These calculated values have been blurred a little, so none is exact

- wurtzite GaN (space group P63mc), Sc substituting for Ga paired with the N monovacancy at nearest-neighbour distance: approximate HSE06 charge transition level (+3/+2) below the conduction band minimum 2.87 eV
- α-quartz SiO2, Al_Si-Li_i pair: approximate HSE06 +1/0 thermodynamic level below the CBM 7.52 eV
- zinc-blende GaAs, complex of Se replacing an As atom and Sn substituting for Ga: approximate HSE06 transition level below conduction band (+2/0) 0.55 eV